CsK14Li7Np7S29 [P1, #1]; ML-r2SCAN; valence-band hole effective mass 12 m_e
Ba2Au5Ga3 [P-4m2, #115]; ML-r2SCAN; predicted VBM–CBM gap 0.0 eV
C16H22N2O5 (101) [P1, #1], from the bulk band edges; ML-r²SCAN+rVV10; E_vac − E_VBM 5.7 eV
Ca4GaSiNO6 [Cm]; ML-r2SCAN; valence-band hole effective mass 3.2 m_e
a-SiSrON (37.2 at.% Si, 6 at.% Sr, 9.7 at.% O and 47.1 at.% N); ML-r²SCAN+rVV10 (remark: a learned potential made the glass); Young's modulus 176 GPa
As2S3 [P21/c, #14]; ML-r²SCAN and r²SCAN+rVV10; static dielectric constant κ 9
two-layer YI(OH)2 (bulk space group 62); ML-r²SCAN+rVV10 (remark: this method failed a lab check); interfacial work of separation 0.59 J/m2
Cu(111) on SrF2(110) (fluorite structure); ML-r²SCAN+rVV10 (remark: this method failed a lab check); ideal work of separation (W_sep) 0.4 J/m2
Gd7Sc8VO16 (10-14) [R-3m, #166]; ML-RPBE; E_ad of N using RPBE -2.1 eV
TiB2AuS3 [P63/mmc, #194]; ML-HSE06; predicted VBM–CBM gap 0.0 eV
Al(111)/olivine-structured Mg2SiO4(100) interface; ML-r²SCAN+rVV10 with HSE06 band edges; n-type Schottky barrier 2.5 eV
cubic HfRu(110)/orthorhombic SrSi6N8(100); ML-r²SCAN+rVV10 with HSE06 band edges (remark: this method failed a lab check); n-type Schottky barrier 1.7 eV
TiMnGa5 [P4/mbm], (110) surface; ML-r2SCAN; E_vac − E_F 4.4 eV
Hf2Fe12P7 (11-22) [P3m1, #156]; ML-r2SCAN; E_vac − E_F 4.3 eV
I-43m Li3NbO4(100) on P63/mmc MoSe2(0001); ML-r²SCAN+rVV10 (remark: this method failed a lab check); separation work 0.4 J/m2
cubic NdSe(100)/orthorhombic LaYO3(100); ML-r²SCAN+rVV10 with HSE06 band edges (remark: this method failed a lab check; 4f levels left out); n-type Schottky barrier 1.9 eV
K2Hg3Cl8 [C2/m, #12]; ML-r²SCAN+U+rVV10 (remark: without LO-TO splitting); highest-frequency Γ mode without LO–TO splitting 275 cm-1
Y6Tl2Te4Pd3Se2 [Immm, #71]; ML-r²SCAN+rVV10, quasi-harmonic to first order; mean linear thermal expansion coefficient at 300 K from r2SCAN 13 ppm/°C
2L-Bi2S2O9; ML-r²SCAN+rVV10 (remark: this method failed a lab check); interfacial work of separation 0.37 J/m2
Ca2Zn2Sb2O (10-11) [P63/mmc, #194], from the bulk band edges; ML-HSE06; E_vac − E_VBM 3.5 eV
Ta2NbZr (10-13) [P63/mmc, #194]; ML-r2SCAN; E_surf 2.2 J/m2
La3AgAl (40-1) [C2/m, #12]; ML-r2SCAN; E_vac − E_F 3.0 eV
orthorhombic BeSiN2(100) deposited on cubic TiN(100); ML-r²SCAN+rVV10 (remark: this method failed a lab check); separation work 2.0 J/m2
trigonal PdTe2(0001) deposited on orthorhombic Ca2Sn(001); ML-r²SCAN+rVV10 (remark: this method failed a lab check); separation work 1.2 J/m2
HoPtSn [P-6m2]; ML-r2SCAN; plasma energy 4.7 eV
Fe5Ga2Ta (001) [I4/mcm, #140]; ML-r2SCAN; E_vac − E_F 4.2 eV
Ta2Zn3SbF21 [Pnna], (011) surface, from the bulk band edges; ML-HSE06; E_vac − E_VBM 11.6 eV
Na4SnO4 [P-1, #2]; ML-r²SCAN+rVV10; bulk modulus 56 GPa
Ca3Pd4Zn2 [C2/m]; ML-r2SCAN; predicted VBM–CBM gap 0.0 eV
Ca5TeSe4 [R-3m, #166], Ca self-interstitial; ML-HSE06 (remark: further charges may be stable); transition level ε(0/+) measured from the VBM 2.2 eV
orthorhombic LaRhO3, Mg on the La site, in the growth that favours it most; ML-r²SCAN with HSE06 band edges (remark: further charges may be stable); E_form (E_F at midgap) 1.1 eV
bilayer Bi2TeSe2; ML-r²SCAN+rVV10 (remark: this method failed a lab check); interfacial work of separation 0.29 J/m2